# ML estimates for known or invented materials (not simulated directly)

Crystal & Functional & Remark & Result \\
\hline
interface of In$_{0.1875}$Al$_{0.8125}$As$_{0.0625}$Sb$_{0.9375}$ with AlAs$_{1-x}$Sb$_{x}$ (x = 0.875), (001) orientation, at the in-plane lattice constant of GaSb & ML-HSE06 + spin-orbit coupling & this method failed a lab check & ΔE$_{c}$ (AlAs$_{0.125}$Sb$_{0.875}$ relative to In$_{0.1875}$Al$_{0.8125}$As$_{0.0625}$Sb$_{0.9375}$) 0.0 eV \\
interface of Si with In$_{x}$Al$_{1-x}$P (x = 0.0625), (001) orientation, at the in-plane lattice constant of ZnSe & ML-HSE06 + spin-orbit coupling & this method failed a lab check & ΔE$_{c}$ (In$_{0.0625}$Al$_{0.9375}$P relative to Si) 0.2 eV \\